According to ML-RPBE, the (001) O13 Pb3 Ru4 surface [Pmma] has a RPBE adsorption energy of N of 1.69 eV.